Surrogate-model predictions

Formula & Space group & System & Method & Migration barrier [eV] \\
\hline
tetragonal ZrSiO₄ & No. 141 & diffusion of interstitial lanthanum, zircon-type, triply positive & surrogate HSE06 & 1.3 \\
cubic Si & No. 227 & diffusion of interstitial tungsten, diamond-cubic, singly positive & surrogate r²SCAN & 2.06 \\
cubic CaF₂ & No. 225 & diffusion of interstitial zirconium, fluorite-type, net charge +4 & ML-estimated HSE06 & 2.95 \\
cubic ZnSe & No. 216 & diffusion of interstitial manganese, zinc-blende, triply positive & estimated r²SCAN & 0.91 \\
orthorhombic YF₃ & No. 62 & diffusion of interstitial copper, orthorhombic, doubly positive & ML-estimated HSE06 & 1.58 \\
hexagonal MoS₂ & No. 194 & diffusion of interstitial scandium, bulk 2H, triply positive & ML-predicted r²SCAN & 1.35 \\
cubic CoSi₂ & No. 225 & vacancy-mediated nickel diffusion on the cobalt sublattice, fluorite-type & ML-estimated r²SCAN & 2.54 \\
hexagonal AlN & No. 186 & diffusion of interstitial carbon, wurtzite, net charge 0 & ML-estimated r²SCAN & 1.73 \\
hexagonal Ru & No. 194 & vacancy-mediated fluorine diffusion on the ruthenium sublattice, hcp & ML-r²SCAN & 1.54 \\
hexagonal SiC & No. 186 & vacancy-mediated sulfur diffusion on the carbon sublattice, 4H, doubly positive & ML-HSE06 & 4.75 \\
HfSiO4 & I41/amd & N migration by the vacancy mechanism, zircon-type, on O's site, paired with a vacancy of O, charge 0 & estimated r²SCAN & 3.29 \\
cubic AlAs & No. 216 & diffusion of interstitial molybdenum, zinc-blende, net charge 0 & ML-HSE06 & 1.58 \\
cubic GaP & No. 216 & diffusion of interstitial calcium, zinc-blende, doubly positive & ML-r²SCAN & 1.45 \\
hexagonal GaN & No. 186 & diffusion of interstitial silicon, wurtzite, net charge 0 & ML-estimated r²SCAN & 1.19 \\
hexagonal BeO & No. 186 & vacancy-mediated fluorine diffusion on the oxygen sublattice, wurtzite, triply positive & ML-r²SCAN & 2.03 \\
TiO2 & P42/mnm & F migration by the interstitial mechanism, rutile, charge -1 & ML-estimated r²SCAN & 0.36 \\
WS2 & P63/mmc & vanadium migration by the interstitial mechanism, bulk 2H, charge +2 & ML-HSE06 & 1.41 \\
HfO2 & P21/c & Pd migration by the interstitial mechanism, monoclinic, charge +2 & ML-predicted r²SCAN & 3.68 \\
ZnO & P63mc & N migration by the interstitial mechanism, wurtzite, charge +3 & surrogate HSE06 & 1.55 \\
tetragonal SnO & No. 129 & diffusion of interstitial molybdenum, tetragonal, net charge 0 & ML-HSE06 & 0.97 \\
Al2O3 & C2/m & Cr migration by the interstitial mechanism, θ-phase, charge +1 & surrogate r²SCAN & 0.4 \\
cubic CdTe & No. 216 & vacancy-mediated sulfur diffusion on the tellurium sublattice, zinc-blende, doubly positive & ML-estimated r²SCAN & 1.16 \\
cubic ZnTe & No. 216 & diffusion of interstitial boron, zinc-blende, triply positive & ML-predicted r²SCAN & 0.91 \\
BN & F-43m & Se migration by the vacancy mechanism, zinc-blende, on N's site, paired with a vacancy of N, charge -2 & ML-r²SCAN & 7.38 \\